Estimates from a network trained on simulations for real and hypothetical materials (not first-principles results).

Calculations on TiOCl in Pmmn with ML-HSE yield an electronic permittivity of 3.8. Calculations on a neutral vacant oxygen site (Va_{O}) in La2UO6 in Immm (O-rich) with ML-r²SCAN yield a formation energy of 3.8 eV. With ML-r²SCAN+rVV10 with HSE06 band edges, we obtain for I4/mmm TiAl3(112) on F-43m ErNiSb(110) (remark: this method failed a lab check; 4f levels left out) an electron barrier of 0.2 eV. Calculations on Gd4Ni3Zn in Pmm2 with ML-r²SCAN yield a shear modulus of 20 GPa. Calculations on MgCu2 in contact with CdTe (110) with ML-r²SCAN yield an interface energy of 0.3 J/m². With ML-r²SCAN, we obtain for Fr2GaF6 in P-62m a formation energy of -2.6 eV/atom. Calculations on Ag5PdSe6 in C2/m with ML-r²SCAN+rVV10 yield an estimated band gap of 0.0 eV. With ML-r²SCAN, we obtain for the (10-13) Mn3Cu2Zn surface in P-3m1 a surface energy of 1.7 J/m2. With ML-r²SCAN+rVV10, we obtain for the Ti3C2Cl2/monolayer SnS contact a unrelaxed work of separation of 0.3 J/m². With an ML model of a dielectric-dependent hybrid + SOC, we obtain for PbHfO3/KTaO3 on LaAl0.75In0.25O3(001) (remark: this method failed a lab check) an electron barrier from the first layer into the second of -0.4 eV. With ML-r²SCAN, we obtain for K7Ti4ON7 in Pmna an electron effective mass of 1.1 m_e. With ML-r²SCAN+rVV10 with HSE06 band edges, we obtain for the VN (100)/monolayer HfS2 contact (remark: this method failed a lab check) an electron barrier of 0.3 eV. Calculations on Al2O3 with a crystalline NbZr overlayer with ML-r²SCAN (remark: a learned potential made the glass) yield a unrelaxed work of separation of 3.7 J/m². With ML-r²SCAN, we obtain for La2CuAu3Sn4 in P-4m2 a formation energy of -0.6 eV/atom. With ML-r²SCAN+rVV10, we obtain for a-SiO2-ZrO2-CaO-SrO (13 mol% ZrO2, 9 mol% CaO and 8 mol% SrO, balance SiO2) (remark: a learned potential made the glass) a formation energy of -3.1 eV/atom. With ML-HSE06 on a learned potential's paths, we obtain for Va_{Be} migration in Zn3BeS4 in I-42m (ion charge: 2, path: the easiest) a migration barrier of 1.7 eV.